Compound	Space group	System	Functional	Result
Ni2PdPt8	C2/m, monoclinic	-	ML-r²SCAN	unscreened plasma energy of free electrons 4.31 eV
Hf3Co3Ni2IrRh6	P-3m1, trigonal	-	ML-r²SCAN	lead of parallel spins over the best other order 6 meV per magnetic atom
Sr2NiMoO6 (strontium nickel molybdate)	C2221, orthorhombic	-	ML-r2SCAN+U	refractive index at 589 nm 2.43
Ni(111) on TiC(001) (rock salt structure)	-	-	ML-r2SCAN+rVV10	spacing 1.69 Å
ScPtGe2	Amm2	-	ML-r²SCAN	states at Fermi level 0.328 per eV per atom
Ti8Hg6N5	P-3m1	-	ML-r²SCAN	Poisson ratio 0.304
K3GaP6O18	P31m	-	ML-r²SCAN	birefringence 0.015
Mg5Al8Zn2Ag5	C2/m	-	ML-r²SCAN	highest plasma frequency 6.06 eV
FrTaF6	R-3, rhombohedral	-	ML-r2SCAN shifted to the HSE06 gap	refractive index at 589 nm 1.51
HfIr8Ga2	C2/m	-	ML-r²SCAN	unscreened plasma energy of free electrons 2.96 eV
CaZnSn6Se2S9	F-43m, cubic	-	ML-r²SCAN	gap slope with pressure -63 meV/GPa
Y3AgGa4	I4/mmm, tetragonal	-	ML-r²SCAN	states at the Fermi level 0.429 per eV per atom
Nd2Fe(SO4)2(TeO3)2	P-1, triclinic	300 K	ML-r²SCAN	lattice thermal conductivity (c) 1.08 W/(m K)
CsYS2	R-3m, rhombohedral	-	ML-r2SCAN+rVV10 shifted to the HSE06 gap	estimated onset above band gap 0.666 eV
La2BiSb4	P-4m2, tetragonal	-	ML-r2SCAN+rVV10	width of hyperbolic range 0.064 eV
HfZn3Fe2Ni2O11	I41/amd	-	ML-r2SCAN+U	highest phonon frequency 709 cm-1
orthorhombic calcium stannate (010) with a hexagonal cadmium sulfide (0001)A overlayer	-	-	ML-r2SCAN+rVV10 with HSE06 band edges	conduction offset (film less substrate) -1.02 eV
Sr3Ca3SbAs2I3	C2/m, monoclinic	-	ML-r2SCAN+rVV10 shifted to the HSE06 gap	onset of direct absorption at 10 per μm 2.61 eV
Zn2Si2Sb3P	C2, monoclinic	-	ML-r²SCAN	largest longitudinal g 11 mV m/N
Li2Ag2B8H10O13	P21/m	-	ML-HSE06	birefringence 0.066
Sc6Ni5Pd	Cmmm, orthorhombic	-	ML-r²SCAN	estimated band gap with spin-orbit coupling 0.00 eV
Sc2Ni4GaGe3	P-4m2, tetragonal	-	ML-r²SCAN	reflectance (633 nm) 50.0 %
Dy2Cu7Ni7Mo9O49	Pmn21	-	ML-r2SCAN+U shifted to the HSE06 gap	refractive index at 589 nm (along c) 2.63
RbTaOF4	C2, monoclinic	-	ML-r2SCAN+rVV10 shifted to the HSE06 gap	birefringence at long wavelengths 0.103